Crystal & Space group & Method & Result \\
\hline
Ag3 Au1 Ca2 & No. 164 & ML-r²SCAN & lowest plasmon 8.5 eV \\
IrBaGe & Imm2 & ML-r2SCAN+rVV10 & predicted band gap with spin-orbit coupling 0.00 eV \\